Surrogate-model predictions

We ran surrogate r2SCAN+rVV10 on a CrB₄(100)/InP(110) stack (remark: this method failed a lab check: work of separation) and found that its work of separation is 2.4 J/m². When P63/mmc Ta4AlC3(0001) on P42/mnm IrO2(110) is calculated with surrogate r2SCAN+rVV10, the work of separation is 4.7 J/m².